compound	functional	remark	n-type barrier height [eV]
HfS$_{3}$(001) with a NbAs$_{2}$(001) overlayer	ML-r2SCAN+rVV10 with HSE06 band edges	this method failed a lab check	0.21
ZnO$_{2}$H$_{2}$(101) with a VNi$_{3}$(001) overlayer	ML-r2SCAN+rVV10 with HSE06 band edges	this method failed a lab check	0.79